Rough figures, taken from calculations and perturbed at random.

When Sn for Si in plane 4 (site 1, with 4 Si as neighbours) at a contact of amorphous Hf0.50Si0.50 on Si, sample 4 is treated with approximate r2SCAN (VASP, relaxed), the change in n-type Schottky barrier height is -0.15 eV.
We consider diffusion of the Sb(Ge)-V(Ge) complex in diamond-cubic germanium (No. 227, charge state -2, unpaired electrons: 1) (remark: At the lowest form or the saddle a carrier is only weakly bound, and spreads over much of the supercell; The program warned of excitonic_instability at the lowest form or on the highest hop, so an electronic state may not be the lowest), for which the approximate HSE06 hybrid DFT three-dimensional migration energy is about 0.70 eV.
Approximate HSE06 hybrid DFT | S on O's site next to Si on Zn's site in wurtzite ZnO (P63mc) | E_bind (neutral defects, isolated defects minus complex) | -0.28 eV
The approximate r2SCAN meta-GGA value of the three-dimensional migration energy for interstitial cobalt diffusion in bixbyite indium(III) oxide (No. 206, charge state +3) (remark: At the highest saddle the closed shell isn't the lowest electronic state; If the spin changes on the way, to 2 unpaired electrons, the barrier in r2SCAN in the smaller cell could be as low as 1.27 eV; If the spin changes on the way, to 4 unpaired electrons, the barrier in r2SCAN could be as low as 1.04 eV; If the spin changes on the way, to 4 unpaired electrons, the barrier in HSE06 could be as low as 0.83 eV) is about 1.5 eV.
Density functional theory with approximate HSE06 hybrid DFT puts the E_bind (neutral defects, isolated defects minus complex) for Ga on Zn's site next to Si on Ga's site in InGaZnO4 (P2/m, an ordered alloy) at about -0.49 eV.
This section concerns Nb on Hf's site next to Si on Hf's site in monoclinic HfO2 (P21/c), whose trap level Et − Ev (+/0) in approximate r2SCAN meta-GGA is 3.3 eV.
Using approximate HSE06 hybrid DFT, we find that the trap depth Ec − Et (3+/+) for the lanthanum–carbon complex (LaZr–CO) in HZO (No. 7, compositionally ordered alloy) (remark: the host may rearrange around C_O–La_Zr(+3)) is 2.83 eV.
The approximate r2SCAN meta-GGA solute segregation energy ΔE_seg referenced to a bulk-like site in Si for the fluorine interstitial defect at the interface formed by Si₀.₇₅Ge₀.₂₅ on the (110) face of silicon (areal density 0.6 × 10¹⁴ cm⁻²) (remark: the alloy is an ordered stand-in) is about -0.08 eV.
Q: What is the approximate HSE06 hybrid DFT E_bind (neutral defects, isolated defects minus complex) for the hydrogen–germanium complex (Hᵢ–Ge(Ga)) in α-gallium nitride? A: 1.3 eV.
Here the interface segregation energy with respect to a bulk-like site in In₀.₅Ga₀.₅As for B replacing Ga or In at the interface of In₀.₅Ga₀.₅As grown on InP(001) (areal density 0.72 × 10¹⁴ cm⁻²) is given by approximate r2SCAN meta-GGA as -0.3 eV.
We consider interstitial tin diffusion in ordered zinc-blende GeSi (No. 216, charge state 0), for which the approximate HSE06 hybrid DFT three-dimensional migration energy is 1.54 eV.
This section concerns a Σ5(310) boundary in Cu with co-segregated C (interstitial position 1) and O (open substitutional position), whose segregation energy normalized by the number of defects in approximate r2SCAN (VASP, on a learned potential's structure, cutoff ev: 450, mesh ang: 32) is -0.9 eV.
Checked the approximate HSE06 hybrid DFT E_bind ((Mg(Si)-Oᵢ)′′′′ from Mg(Si)′′ + Oᵢ′′, isolated defects minus complex) for Mg on Si's site next to interstitial O in beta-Si3N4 (P63/m) (remark: the host may rearrange around Mg_Si–O_i(-4); Mg_Si–O_i(-4) may not be converged; Mg_Si–O_i can rearrange into a lower defect; the host may rearrange around O_i(-2)) and got about -1.15 eV.
Estimated conduction band offset of the second layer with respect to the first layer for Al0.75Ga0.25P/AlP on GaAs(001) (approximate HSE06 + SOC): about 0.14 eV.
The approximate r2SCAN+rVV10 with HSE06 band edges number for the valence band offset of the film with respect to the substrate of BaSnO₃(110)/ZrGeTe₄(010) is -3.01 eV.
